Rough figures, taken from calculations and perturbed at random.

With approximate r2SCAN+rVV10 with HSE06 band edges, the electron barrier from the bottom layer into the top layer for a vertical lanthanum oxybromide/tungsten disulfide heterostructure of monolayers is 1.14 eV.
Within the approximate HSE06 approximation, the complex binding energy for neutral defects (positive if bound) for an interstitial lithium atom next to arsenic replacing nitrogen in gallium(III) nitride (GaN) takes the value about -0.39 eV.
If you need the hole barrier from the film into the substrate for F-43m GaP(110) on Ama2 Sr2GeSe4(100), approximate r2SCAN+rVV10 with HSE06 band edges gives 1.46 eV.
Question: For interstitial arsenic diffusion in rhombohedral lithium metatantalate (charge state +5) (remark: The lowest form's or the saddle's largest moves, in the smaller cell and then in HSE06, add up to over 0.8 Å, so HSE06's value is less sure), what is the ΔEm for 3D migration in approximate r²SCAN? Answer: 3.2 eV.
Turning to interstitial potassium diffusion in 4H-carborundum (charge state +1) (remark: r2SCAN's barrier changed by -0.42 eV from the smaller supercell to the larger, so it may not be converged in the cell's size; At the highest saddle the closed shell isn't the lowest electronic state), the approximate r²SCAN migration energy in the (0 0 1) plane amounts to 1.6 eV.
Q: What is the approximate r²SCAN (0/1-) acceptor level above the valence band for an interstitial hydrogen atom next to a phosphorus-site vacancy in gallium(III) phosphide (GaP) (remark: v_P–H_i can rearrange into a lower defect)? A: 1.1 eV.
With the approximate HSE06 + spin-orbit coupling functional, the n-SBH change for substitutional Ga on Si site 4 (6 Ti, 2 Ge and 2 Si neighbors) in the amorphous Ti₀.₆₂(Si,Ge)0.38 contact layer on Si₀.₅Ge₀.₅ (sample 4) works out to 0.06 eV.
For germanium monosulfide (100)/magnesium fluoride (101), the hole barrier from the film into the substrate expected from approximate r2SCAN+rVV10 with HSE06 band edges is 5.42 eV.
Next is magnesium replacing silicon next to fluorine replacing carbon in 4H-carborundum, where approximate HSE06 puts the complex binding energy for neutral defects (positive if bound) at about 5.8 eV.
Approximate r²SCAN predicts the ΔE_seg per defect for a Σ19(331) grain boundary in Ir with Si in hole 1 to be -1.16 eV.
The (0/1-) acceptor level above the valence band that approximate r²SCAN assigns to chlorine replacing oxygen in baddeleyite (zirconium oxide) is about 4.25 eV.
Approximate HSE06 | Sr on Hf's site next to Sr on Hf's site in HfZrO4 (Pc, an ordered alloy) (remark: the host may rearrange around Sr_Hf–Sr_Hf(0)) | complex binding energy for neutral defects (positive if bound) | about 0.98 eV
